Estimated by a model fitted to DFT

{"formula": "V(110) on Mg-ended KMgF3(001) (cubic perovskite structure)", "xc": "surrogate r2SCAN+rVV10", "remark": "this method failed a lab check: a work of adhesion's change between two substrates", "ideal work of separation [J/m²]": 0.62}
{"formula": "hcp Os (0001)/cubic Cu3Au (111)", "xc": "surrogate r2SCAN+rVV10", "ideal work of separation [J/m²]": 4.21}
{"formula": "hexagonal LaCu2 (0001)/orthorhombic Sb2S3 (100)", "xc": "surrogate r2SCAN+rVV10", "remark": "this method failed a lab check: work of separation", "ideal work of separation [J/m²]": 2.49}
{"formula": "hexagonal Nb2AlC (0001)/hexagonal Tm (10-11)", "xc": "surrogate r2SCAN+rVV10", "ideal work of separation [J/m²]": 3.45}
{"formula": "Be(0001) on BN(0001) (layered boron nitride structure)", "xc": "surrogate r2SCAN+rVV10", "remark": "this method failed its lab check", "ideal work of separation [J/m²]": 0.31}
{"formula": "tetragonal MoSi2 (001)/tetragonal K2PdCl4 (111)", "xc": "surrogate r2SCAN+rVV10", "remark": "this method failed a lab check: work of separation", "ideal work of separation [J/m²]": 1.03}
{"formula": "cubic VH2 (110)/orthorhombic Sc2Te3 (001)", "xc": "surrogate r2SCAN+rVV10", "remark": "this method failed a lab check: work of separation", "ideal work of separation [J/m²]": 1.25}
{"formula": "hexagonal Sm (0001)/CsCl-type TbZn (100)", "xc": "surrogate r2SCAN+rVV10", "ideal work of separation [J/m²]": 2.43}
{"formula": "P63/mmc NiSb(10-11) on Fm-3m Ag(100)", "xc": "surrogate r2SCAN+rVV10", "ideal work of separation [J/m²]": 2.21}
{"formula": "cubic TiN (100)/tetragonal ZnGeAs2 (100)", "xc": "surrogate r2SCAN+rVV10", "remark": "this method failed a lab check: work of separation", "ideal work of separation [J/m²]": 1.05}
{"formula": "Cu3Au(111) on Ta2O5(100) (B-type pentoxide structure)", "xc": "surrogate r2SCAN+rVV10", "remark": "this method failed a lab check: a work of adhesion's change between two substrates", "ideal work of separation [J/m²]": 1.05}
{"formula": "tetragonal FeNi (001)/hexagonal Zn (0001)", "xc": "surrogate r2SCAN+rVV10", "ideal work of separation [J/m²]": 2.93}
{"formula": "Bi (0001)/Mo5Si3 (101)", "xc": "surrogate r2SCAN+rVV10", "remark": "this method has passed no lab check, and failed one on pairs that react", "ideal work of separation [J/m²]": 1.75}
{"formula": "P4/nmm ZrS(001) on P21/m Pt6Si5(001)", "xc": "surrogate r2SCAN+rVV10", "ideal work of separation [J/m²]": 1.53}
{"formula": "α-Al (100)/rocksaline MgMoN2 (10-12)", "xc": "surrogate r2SCAN+rVV10", "remark": "this method failed a lab check: work of separation", "ideal work of separation [J/m²]": 3.01}
{"formula": "hexagonal Pm (0001)/trigonal SrMg2Bi2 (0001)", "xc": "surrogate r2SCAN+rVV10", "remark": "this method failed a lab check: work of separation", "ideal work of separation [J/m²]": 1.53}
{"formula": "TaN (10-11) [P-6m2]/hexagonal ScTe (10-10)", "xc": "surrogate r2SCAN+rVV10", "ideal work of separation [J/m²]": 1.79}
{"formula": "B2 ErMg (110)/α-Pt2Si (100)", "xc": "surrogate r2SCAN+rVV10", "ideal work of separation [J/m²]": 3.63}
{"formula": "rhombohedral RbYS2 (0001)/hexagonal InN (0001)A", "xc": "surrogate r2SCAN+rVV10", "ideal work of separation [J/m²]": 0.28}
{"formula": "R-3m PdCoO2(01-15) on P4/mmm CoPt(101)", "xc": "surrogate r2SCAN+rVV10", "ideal work of separation [J/m²]": 2.12}
{"formula": "cubic HoTl (110)/cubic CoSi2 (111)", "xc": "surrogate r2SCAN+rVV10", "ideal work of separation [J/m²]": 2.56}
{"formula": "P63/mmc Ta4AlC3(0001) on P-3m1 Co2AlSi2(01-11)", "xc": "surrogate r2SCAN+rVV10", "ideal work of separation [J/m²]": 4.41}
{"formula": "orthorhombic BaH2 (001)/rhombohedral KNdTe2 (0001)", "xc": "surrogate r2SCAN+rVV10", "ideal work of separation [J/m²]": 0.35}
{"formula": "hexagonal WC (10-10)/tetragonal CuGaSe2 (110)", "xc": "surrogate r2SCAN+rVV10", "remark": "this method failed a lab check: work of separation", "ideal work of separation [J/m²]": 1.11}